{"formula": "Al4Ga2As3N3", "sg": "P222", "case": "As vacancy", "xc": "ML-HSE", "remark": "further charges may be stable", "ε(+/0) − E_v [eV]": 1.18}